ML estimates for known or invented materials (not calculations).

When amorphous Sb24Ge4Se54Te18 is calculated with ML-hybrid DFT (HSE06) (remark: a learned potential made the glass), the predicted energy gap excluding band tails is 1.49 eV.
When amorphous As27Si21Te52 is calculated with ML-r2SCAN+D3 (remark: a learned potential made the glass), the predicted energy gap excluding band tails is 1.22 eV.
When amorphous As43Al8Te34Se15 is calculated with ML-r2SCAN+D3 (remark: a learned potential made the glass), the predicted energy gap excluding band tails is 1.22 eV.
We ran ML-r2SCAN+D3 on amorphous As26Si20Ga41Se13 (remark: a learned potential made the glass) and found that its predicted energy gap excluding band tails is 1.69 eV.
When amorphous Si97Sr3 oxide is calculated with ML-DFT (r2SCAN) (remark: a learned potential made the glass), the predicted Eg (with band tails) is 4.87 eV.
When amorphous Si12Ga11Ge8Se69 is calculated with ML-r2SCAN+D3 (remark: a learned potential made the glass), the predicted energy gap excluding band tails is 1.73 eV.
When amorphous Sb26S74 is calculated with ML-r2SCAN+D3 (remark: a learned potential made the glass), the predicted energy gap excluding band tails is 1.41 eV.
When amorphous Ga22S65Se13 is calculated with ML-r2SCAN+D3 (remark: a learned potential made the glass), the predicted energy gap excluding band tails is 1.51 eV.
When amorphous Ge21Se5S59Te15 is calculated with ML-hybrid DFT (HSE06) (remark: a learned potential made the glass), the predicted energy gap excluding band tails is 2.44 eV.
We ran ML-DFT (r2SCAN) on amorphous Sb73Al22Ta5 oxide (remark: a learned potential made the glass) and found that its predicted Eg (with band tails) is 2.60 eV.
When amorphous 70.4SiO2-11.7Al2O3-17.9MgO (mol%) is calculated with ML-DFT (r2SCAN) (remark: a learned potential made the glass), the predicted Eg (with band tails) is 4.53 eV.
We ran ML-DFT (r2SCAN) on amorphous Ta53Sr39Ge8 oxide (remark: a learned potential made the glass) and found that its predicted Eg (with band tails) is 3.94 eV.
We ran ML-hybrid DFT (HSE06) on amorphous 69.8SiO2-24.3MgO-3.2Al2O3-2.6La2O3 (mol%) (remark: a learned potential made the glass) and found that its predicted Eg (with band tails) is 5.60 eV.
When amorphous Si0.36Sc0.34Ti0.3O1.308N0.348 is calculated with ML-hybrid DFT (HSE06) (remark: a learned potential made the glass), the predicted Eg (with band tails) is 3.46 eV.
We ran ML-hybrid DFT (HSE06) on amorphous Si65Sc35 oxide (remark: a learned potential made the glass) and found that its predicted Eg (with band tails) is 5.61 eV.
When amorphous 56TiO2-40.4SiO2-3.6Y2O3 (mol%) is calculated with ML-hybrid DFT (HSE06) (remark: a learned potential made the glass), the predicted Eg (with band tails) is 4.31 eV.
We ran ML-hybrid DFT (HSE06) on amorphous Si57Y29Al14 oxynitride with 9% N (remark: a learned potential made the glass) and found that its predicted Eg (with band tails) is 5.05 eV.
We ran ML-DFT (r2SCAN) on amorphous Si58Al34Ti8 oxynitride with 18% N (remark: a learned potential made the glass) and found that its predicted Eg (with band tails) is 2.40 eV.
When amorphous Sc42Si29Al22Sr7 oxide is calculated with ML-DFT (r2SCAN) (remark: a learned potential made the glass), the predicted Eg (with band tails) is 4.29 eV.
When amorphous Ge60Si9Se19Te12 is calculated with ML-r2SCAN+D3 (remark: a learned potential made the glass), the predicted energy gap excluding band tails is 1.22 eV.
When amorphous Ge28As9S44Se19 is calculated with ML-r2SCAN+D3 (remark: a learned potential made the glass), the predicted energy gap excluding band tails is 2.02 eV.
We ran ML-hybrid DFT (HSE06) on amorphous 47.4SrO-37SiO2-15.6Sc2O3 (mol%) (remark: a learned potential made the glass) and found that its predicted Eg (with band tails) is 5.26 eV.
When amorphous Si0.8Ta0.2O1.887N0.142 is calculated with ML-DFT (r2SCAN) (remark: a learned potential made the glass), the predicted Eg (with band tails) is 3.14 eV.
We ran ML-DFT (r2SCAN) on amorphous As50Al50 oxynitride with 24% N (remark: a learned potential made the glass) and found that its predicted Eg (with band tails) is 2.82 eV.
We ran ML-r2SCAN+D3 on amorphous Sb34Ga8Se58 (remark: a learned potential made the glass) and found that its predicted energy gap excluding band tails is 1.50 eV.
When amorphous Si47Sc31La22 oxide is calculated with ML-DFT (r2SCAN) (remark: a learned potential made the glass), the predicted Eg (with band tails) is 4.41 eV.
When amorphous Si45Cr39Al16 oxynitride with 29% N is calculated with ML-hybrid DFT (HSE06) (remark: a learned potential made the glass), the predicted Eg (with band tails) is 3.35 eV.
We ran ML-DFT (r2SCAN) on melt-quenched amorphous Si28.9Al7.7Sc1.9O40N21.5 (remark: a learned potential made the glass) and found that its predicted Eg (with band tails) is 3.22 eV.
We ran ML-r2SCAN+D3 on amorphous Ge12Si11Sb7Se42Te28 (remark: a learned potential made the glass) and found that its predicted energy gap excluding band tails is 1.42 eV.
When amorphous Al42Y32Si26 oxide is calculated with ML-hybrid DFT (HSE06) (remark: a learned potential made the glass), the predicted Eg (with band tails) is 5.53 eV.
We ran ML-DFT (r2SCAN) on amorphous Si44Y28Al28 oxide (remark: a learned potential made the glass) and found that its predicted Eg (with band tails) is 4.61 eV.
When amorphous As20Ge24Si23Te29S4 is calculated with ML-hybrid DFT (HSE06) (remark: a learned potential made the glass), the predicted energy gap excluding band tails is 1.53 eV.